Estimates from a network trained on simulations (not calculations):

Q: What does ML-r²SCAN+rVV10 with HSE06 band edges give for Pt(001) on LaGaO3(100) (orthorhombic perovskite structure)?
A: The electron barrier height is 2.70 eV.

Task: estimate the ML-r²SCAN+rVV10 with HSE06 band edges result for Ru(0001) on CaWO4(001) (scheelite structure).
Answer: electron barrier height 1.46 eV

Task: estimate the ML-r²SCAN+rVV10 with HSE06 band edges result for Bi(0001) on a ZnF2(100) substrate.
Answer: electron barrier height 0.47 eV

Task: estimate the ML-r²SCAN+rVV10 with HSE06 band edges result for Hf(0001) on a LiYF4(101) substrate.
Answer: electron barrier height 3.17 eV

Task: estimate the ML-r²SCAN+rVV10 with HSE06 band edges result for Nb(110) on CeO2(111) (fluorite structure).
Answer: electron barrier height 0.67 eV

Task: estimate the ML-r²SCAN+rVV10 with HSE06 band edges result for Sc(0001) on a polar orthorhombic hafnia-structured ZrO2(100) substrate.
Answer: electron barrier height 0.94 eV

Task: estimate the ML-r²SCAN+rVV10 with HSE06 band edges result for Ni(111) on a Ta2O5(111) substrate.
Answer: electron barrier height 1.19 eV

Q: What does ML-r²SCAN+rVV10 with HSE06 band edges give for Ni(001) on an AlF3(11−20) substrate?
A: The electron barrier height is 2.18 eV.

Q: What does ML-r²SCAN+rVV10 with HSE06 band edges give for CuAu(101) on an YVO4(110) substrate?
A: The electron barrier height is 0.45 eV.

Task: estimate the ML-r²SCAN+rVV10 with HSE06 band edges result for Ni(111) on a La2SiO5(100) substrate.
Answer: electron barrier height 2.82 eV

Task: estimate the ML-r²SCAN+rVV10 with HSE06 band edges result for Ni(111) on a PbWO4(001) substrate.
Answer: electron barrier height 1.59 eV

Task: estimate the ML-r²SCAN+rVV10 with HSE06 band edges result for Cu(111) on an InTaO4(−111) substrate.
Answer: electron barrier height 2.09 eV

Q: What does ML-r²SCAN+rVV10 with HSE06 band edges give for NiAl(110) on Sc2Si2O7(110) (thortveitite structure)?
A: The electron barrier height is 1.79 eV.

Q: What does ML-r²SCAN+rVV10 with HSE06 band edges give for Co(0001) on a SrF2(111) substrate?
A: The electron barrier height is 3.45 eV.

Task: estimate the ML-r²SCAN+rVV10 with HSE06 band edges result for Pt3Sn(111) on CaF2(110) (fluorite structure).
Answer: electron barrier height 4.92 eV

Q: What does ML-r²SCAN+rVV10 with HSE06 band edges give for Al(111) on a PbWO4(101) substrate?
A: The electron barrier height is 1.34 eV.